Task: estimate the ML-r2SCAN+rVV10 result for HgCd2Te3 (space group Cmce).
Answer: κL (avg., isotopically pure, 300 K, r2SCAN-BTE) 0.6 W/(m·K)